| compound | symmetry | functional | remark | result |
|---|---|---|---|---|
| Mg5Ga2 on β-Ga2O3(-201) | - | ML-r2SCAN with HSE06 band edges | this method failed a lab check | electron barrier -0.3 eV |
| Sr2PtAgN | No. 123 | ML-r2SCAN+rVV10 | - | plasma frequency 4.0 eV |
| amorphous Te67Ge19Bi9Nb5 oxide | - | ML-r2SCAN+rVV10 | a learned potential made the glass | formation energy -1.3 eV/atom |
| ScBr2Cl | No. 12 | ML-r2SCAN+rVV10 | - | hole mass 1.4 m_e |